Machine-learning estimates for possibly hypothetical materials (not calculations)

ML-DFT-r2SCAN run on LiAlSiO4 in No. 146, (3-1-21) surface plane finished: surface energy σ = 1.49 J/m²
ML-SCAN run on NpNbAg2O6 in No. 15 finished: formation enthalpy = -2.18 eV/atom
ML-DD-RSH-CAM run on LiMgSbSe3 in No. 8, Y at the Mg position (Y_Mg) (remark: further charges may be stable) finished: (0/+) level relative to the valence band maximum = 1.79 eV
ML-r²SCAN with HSE06 band edges run on Si(100) with a NbCo2Ga overlayer, with segregated W (remark: this method failed a lab check) finished: electron injection barrier = 0.46 eV
ML-r²SCAN+rVV10 run on Sn(100) on top of Pd-terminated PdCoO2(0001) (remark: this method failed a lab check) finished: reversible work per unit area to separate the interface into two free surfaces = 3.64 J/m²
ML-DFT-HSE06 run on C9H12CuN2O7 in No. 2, (010) surface plane, from the bulk band edges finished: ionization potential (IP) = 6.71 eV
ML-DFT-r2SCAN run on Hf2TcIr in No. 225 finished: shear modulus μ = 115 GPa
ML-DFT-r2SCAN run on CuScS2 in No. 186 finished: shear modulus μ = 41.1 GPa